Predictions of a model fitted to DFT for known or invented materials (not first-principles results)

[ML-r2SCAN+rVV10] a-Hf₀.₈Zr₀.₁₂Al₀.₀₈O₁.₉₆ (remark: a learned potential made the glass): density = 8.66 g/cm3
[ML-r2SCAN+rVV10] amorphous silicon barium germanium oxynitride (Ba/(Si+Ba+Ge) = 0.19, Ge/(Si+Ba+Ge) = 0.08, N/(N+O) = 0.35) (remark: a learned potential made the glass): density = 3.46 g/cm3
[ML-r2SCAN+rVV10] a-Ga₀.₃₆In₀.₁₁Ge₀.₂₅Se₀.₂₈ (remark: a learned potential made the glass): density = 5.30 g/cm3
[ML-r2SCAN+rVV10] a-Y₀.₆₁Ti₀.₃₉O₁.₆₉₅ (remark: a learned potential made the glass): density = 4.76 g/cm3
[ML-r2SCAN+rVV10] a-Zn₀.₅₃Hf₀.₄₇O₁.₄₇ (remark: a learned potential made the glass): density = 7.80 g/cm3
[ML-r2SCAN+rVV10] amorphous zirconium niobium oxynitride (Nb/(Zr+Nb) = 0.42, N/(N+O) = 0.25) (remark: a learned potential made the glass): density = 5.42 g/cm3
[ML-r2SCAN+rVV10] amorphous B65In18Mg17 oxide (remark: a learned potential made the glass): density = 3.33 g/cm3
[ML-r2SCAN+rVV10] amorphous Si79La17Zn4 oxide (remark: a learned potential made the glass): density = 3.13 g/cm3